H43 Pa1 Sr14 Te2 Zn7 [Cmm2, #35]; ML-DFT-HSE06; estimated band gap Eg 3.07 eV
In1 La1 N1 [P4/nmm, #129]; ML-r2SCAN+rVV10; bulk elastic modulus 80 GPa
Ag2 Cd1 S3 Se1 Sn1 [Cm, #8], Y on the Se site (Y(Se)), growth conditions most conducive to defect formation; ML-r2SCAN+rVV10 with HSE06 band edges (remark: further charges may be stable); defect formation energy at mid-gap 2.95 eV
Zr10Ge7 [P-31m], (0001) surface; ML-DFT-r2SCAN; work function 3.28 eV
Zr(SnN2)2 [Pbcn]; ML-r2SCAN+rVV10; estimated band gap Eg 1.52 eV
amorphous Bi30Se33S37; ML-r2SCAN+rVV10 (remark: a learned potential made the glass); energy of formation from the elements -0.17 eV atom⁻¹
B1 C1 F7 [R3, #146], (0001) facet; ML-r2SCAN+rVV10; specific surface energy 0.10 J m⁻²
Ag1 Ga1 S2 [Ibam, #72]; ML-HSEsol (remark: without LO-TO splitting); top zone-centre optical mode 399 1/cm